About these data: all values are estimated by a machine-learned model of the named method and are neither calculated nor measured. Some random noise has been added.

We report the estimated r2SCAN segregation energy (dopant energy at the best interface site minus that inside the semiconductor) for the F interstitial at the junction of YIn3 and Ge(111) (remark: an idealized interface) as -2.29 eV.
Checked the estimated HSE06 binding energy (separated minus paired, all defects neutral) for substitutional Nb on the Al site and a single S atom replacing O in adjacent positions in the α-Al2O3 lattice and got 0.0 eV.
The estimated r2SCAN work of separation (relaxed separated slabs minus the joined interface, per unit area, with the impurity on its preferred side) for the interface between Ag(111) and Ta3N5(110) (pseudobrookite structure) containing N at 8.9 atoms per nm² (remark: not checked against measurements) is 0.1 J/m2.
Estimated HSE06 puts the pair dissociation energy (energy needed to split the neutral pair into isolated neutral defects) for a single Si vacancy as a nearest neighbour of interstitial Fe in SiGe (F-43m) at 3.0 eV.
Next is SiGe, ordered as zinc blende (the real alloy is random) containing an empty Si lattice site and vanadium occupying one Ge site as nearest neighbours, where estimated HSE06 puts the pair dissociation energy (energy needed to split the neutral pair into isolated neutral defects) at 2.1 eV.
The defect-pair binding energy for the Te-on-O substitution immediately neighbouring a single La atom replacing Mg in rock-salt MgO (remark: all defects neutral), according to estimated HSE06, is about -0.5 eV.
